These calculated values have been blurred a little, so none is exact

[approximate r2SCAN] bixbyite In2O3, +3 state of Co interstitial (remark: At the highest saddle the closed shell isn't the lowest electronic state; If the spin changes on the way, to 2 unpaired electrons, the barrier in r2SCAN in the smaller cell could be as low as 1.27 eV; If the spin changes on the way, to 4 unpaired electrons, the barrier in r2SCAN could be as low as 1.04 eV; If the spin changes on the way, to 4 unpaired electrons, the barrier in HSE06 could be as low as 0.83 eV): kinetic barrier to long-range diffusion (in all three dimensions) = 1.76 eV
[approximate r²SCAN] zinc blende AlAs in #216, vanadium hopping between interstitial positions, q=+2, unpaired electrons: 3: 3D migration barrier = 1.96 eV
[approximate r2SCAN] zinc-blende BAs, Hf_int with charge 0: long-range migration barrier (in all three dimensions) = 2.26 eV
[approximate r2SCAN] TiO2, interstitially diffusing F in charge state -1, rutile (remark: In r2SCAN a form with the displaced host atom further from the guest, or the host further rearranged, lies up to 0.2 eV below the lowest compact form): migration energy (along [0 0 1]) = 0.56 eV
[approximate r2SCAN] Si, interstitial Ni in the 0 charge state, diamond-cubic: migration energy (in all three dimensions) = 0.11 eV
[approximate r2SCAN] BN, Ga interstitial in charge state +1, hexagonal: rate-limiting migration barrier (within the (0 0 1) plane) = 0.38 eV
[approximate r2SCAN] SiO2 in P3221, interstitial Sb carrying total charge +3, α-quartz (remark: The lowest form's or the saddle's largest moves, in the smaller cell and then in HSE06, add up to over 0.8 Å, so HSE06's value is less sure): diffusion barrier (along [0 0 1]) = 0.34 eV
[approximate HSE06] SnO2, vacancy-assisted Ti on Sn sites (with V_Sn) in charge state -4, rutile: diffusion barrier (along [0 0 1]) = 3.21 eV